A fitted model's guesses for possibly hypothetical materials:

[ML-r²SCAN] GaPd₆Co₂ [C2/m]: volume magnetization μ_0M = 0.48 T
[ML-r²SCAN] Ca2Ni3CuP4 [P-4m2]: θ_Debye = 466 K
[ML-r²SCAN] Ba2ScAl7 [P-4m2]: lowest plasmon excitation energy = 12 eV
[ML-r2SCAN+rVV10] Bi₂ZnS₆ [R3]: arithmetic mean of the phonon frequencies = 176 cm-1
[ML-r²SCAN] Sn₃MnNi₄Y₂ [P4̄m2]: 650 nm reflectance = 51 %
[ML-r²SCAN] RuBa₂N₃ [C2/c]: cohesive energy (E_coh) = 4.7 eV/atom
[ML-r²SCAN] CuZn2Se8 [R3m]: specific isochoric heat capacity c_v at T = 298 K = 0.32 J/g·K
[ML-HSE] V₃Ag₂O₈ (100) [P4bm], from the bulk band edges: conduction band minimum below the vacuum level = 4.7 eV
[ML-HSE] InYTl₂Te₄ [I4̄2m]: estimated minimum direct band gap with spin-orbit coupling = 1.2 eV
[ML-r²SCAN] Ca₄Ir₂Rh₃La₂ [Fmmm]: interconnect figure of merit ρλ = 28 ×10⁻¹⁶ Ω m²
[ML-r²SCAN] NiPtLaSi₂ [Cm]: ε_2 at 0.5 eV excluding the intraband (Drude) term = 57
[ML-r2SCAN+U and HSE06] CrCaF₅ [P2₁2₁2₁]: abs(d_h) = 0.0 pC/N